Estimated by a model fitted to DFT

A nearest-neighbor pair of Te at an O site and Cl substituting for O in alpha-Al2O3 (space group R-3c) was studied in estimated HSE06, where its pair binding energy at total charge +1 equals 0.53 eV.